Machine-learning estimates for materials that may not exist (not calculations).

Fe2Ir6W in P43212 by ML-r2SCAN+U -> G-modulus 166 GPa
InS2SbSe in P21/m by ML-r2SCAN+rVV10 -> bulk modulus 27.4 GPa
(111) FeO6Y3 surface in Ia-3 by an ML model of the study of adsorption in HSE06 (starting from r2SCAN's structures) -> HSE06 adsorption energy of F 0.18 eV
AgCd2GaSe4 in I-42m, vacancy on the Se sublattice by ML-HSE (remark: further charges may be stable) -> ε(0/-1) − Ev 1.63 eV
BaF2(110)–La(001) interface by ML-r2SCAN+rVV10 (remark: this method failed a lab check) -> work of separation (WoS) 0.69 J m-2
Pt3Sb4Zr3 in I-43d by ML-r2SCAN+rVV10 -> G-modulus 56 GPa
(001) C8CoHfMo3Zr3 surface in P1 by ML-r²SCAN -> surface formation energy 1.82 J m-2
CuO2Zn in C2/m by ML-r2SCAN+U -> bulk modulus 137 GPa